Surrogate-model predictions

{"compound": "h-BN", "system": "nearest-neighbour pair of the Mg-on-B substitution and a single C atom replacing N", "method": "surrogate HSE06", "remark": "shallow levels aren't counted", "thermodynamic charge transition level (0/-1) from the valence band [eV]": 2.9}